formula  symmetry  functional  absorption of a small sphere in water (400 to 700 nm) [μm²/μm³]
Fe4NiPt2  Pca21  ML-r²SCAN  13
La2Pt4In3  Cmce  ML-r²SCAN  18
hexagonal CaNi₃As₂  P6/mmm  ML-r²SCAN  22
cubic Sr₇Pd₁₇  P4̄3m  ML-r²SCAN  19